Estimates for ideal, clean interfaces

Ba2OTe (001) on Zr3GeO8 (001) was studied in ML-r2SCAN+rVV10, where its work of interfacial separation equals 0.65 J m⁻².
BaSnO3 (110) on LaScO3 (100) was studied in ML-r2SCAN+rVV10, where its work of interfacial separation equals 3.12 J m⁻².
W5Si3 (110) on Bi (01-12) was studied in ML-r2SCAN+rVV10, where its work of interfacial separation equals 2.19 J m⁻².
P4/mmm MnPt(001) on Pm-3m HfRu(100) was studied in ML-r2SCAN+rVV10, where its work of interfacial separation equals 4.39 J m⁻².
Within ML-r2SCAN+rVV10, TiRe (100) on YbHg (110) is found to have a work of interfacial separation of 3.04 J m⁻².
Within ML-r2SCAN+rVV10, Na2O (110) on NaInSe2 (10-14) is found to have a work of interfacial separation of 0.82 J m⁻².
Within ML-r2SCAN+rVV10, V2AlC (0001) on SrAu2O4 (110) (remark: this method failed a lab check: work of separation) is found to have a work of interfacial separation of 5.94 J m⁻².
cubic CuI (100) on Sr2Nb2O7 (010) was studied in ML-r2SCAN+rVV10, where its work of interfacial separation equals 0.42 J m⁻².
Cu2CdGeTe4 (001) on BaZrO3 (100) was studied in ML-r2SCAN+rVV10, where its work of interfacial separation equals 0.84 J m⁻².
Within ML-r2SCAN+rVV10, IrGe4 (10-11) on LaTe (100) is found to have a work of interfacial separation of 1.57 J m⁻².
Within ML-r2SCAN+rVV10, Fe3Al2Si4 (001) on TaSb2 (001) is found to have a work of interfacial separation of 3.41 J m⁻².
Within ML-r2SCAN+rVV10, TaN (10-11) (P-62m) on Li2Te (111) (remark: this method failed a lab check: work of separation) is found to have a work of interfacial separation of 0.91 J m⁻².
Within ML-r2SCAN+rVV10, Fm-3m HfN(100) on P42/mmc PtS(101) (remark: this method failed a lab check: work of separation) is found to have a work of interfacial separation of 2.66 J m⁻².
Within ML-r2SCAN+rVV10, I-42d SiO2(110) on Fd-3m Ge(111) is found to have a work of interfacial separation of 1.35 J m⁻².
P42/mnm MoO2(001) on Pnna GeAsSe(001) was studied in ML-r2SCAN+rVV10 (remark: this method failed a lab check: work of separation), where its work of interfacial separation equals 0.89 J m⁻².
AcH2 (110) on Al (110) was studied in ML-r2SCAN+rVV10, where its work of interfacial separation equals 1.06 J m⁻².
Within ML-r2SCAN+rVV10, Fd-3m LaNi2(111) on P-3m1 CaCd2Sb2(01-11) (remark: this method failed a lab check: work of separation) is found to have a work of interfacial separation of 1.78 J m⁻².
Ir4Si5 (100) on LaPb3 (111) was studied in ML-r2SCAN+rVV10, where its work of interfacial separation equals 1.78 J m⁻².
Within ML-r2SCAN+rVV10, ZrMo2 (100) on FePd (001) is found to have a work of interfacial separation of 4.86 J m⁻².
Ba2Nb5O9 (001) on hexagonal CdSe (10-10) was studied in ML-r2SCAN+rVV10 (remark: this method failed a lab check: work of separation), where its work of interfacial separation equals 0.83 J m⁻².
P-6m2 LiPd(10-10) on R-3m RbLuSe2(10-14) was studied in ML-r2SCAN+rVV10 (remark: this method failed a lab check: work of separation), where its work of interfacial separation equals 1.2 J m⁻².
Mn2Au (103) on SrZn2As2 (10-11) was studied in ML-r2SCAN+rVV10 (remark: this method failed a lab check: work of separation), where its work of interfacial separation equals 1.28 J m⁻².
Within ML-r2SCAN+rVV10, HfRu (100) on K2PdCl4 (111) (remark: this method failed a lab check: work of separation) is found to have a work of interfacial separation of 2.65 J m⁻².
Within ML-r2SCAN+rVV10, the Pb (001)–Ta-terminated tungsten carbide-type TaN (10−11) interface (remark: this method has passed no lab check, and failed one on pairs that react) is found to have a work of separation (WoS) of 2.23 J m⁻².
HfW2 (100) on HoAs (100) was studied in ML-r2SCAN+rVV10, where its work of interfacial separation equals 2.55 J m⁻².
Within ML-r2SCAN+rVV10, CuAu (001) on BaCu2Se2 (100) (remark: this method failed a lab check: work of separation) is found to have a work of interfacial separation of 2.29 J m⁻².
Within ML-r2SCAN+rVV10, Lu2WO6 (001) on BaTiF6 (10-10) is found to have a work of interfacial separation of 0.83 J m⁻².
AlTi4N3 (0001) on Cu3NbS4 (110) was studied in ML-r2SCAN+rVV10 (remark: this method failed a lab check: work of separation), where its work of interfacial separation equals 2.91 J m⁻².
R-3c Ni3C(11-23) on I4/mmm La2BiO2(103) was studied in ML-r2SCAN+rVV10, where its work of interfacial separation equals 1.97 J m⁻².
Nb3S4 (10-10) on V5Si3 (101) was studied in ML-r2SCAN+rVV10, where its work of interfacial separation equals 2.62 J m⁻².
Within ML-r2SCAN+rVV10, CoAl(110) on C(111) (diamond structure) (remark: this method failed its lab check) is found to have a work of separation (WoS) of 1.76 J m⁻².
Within ML-r2SCAN+rVV10, Pt3Te4 (0001) on VFeSb (110) (remark: this method failed a lab check: work of separation) is found to have a work of interfacial separation of 1.34 J m⁻².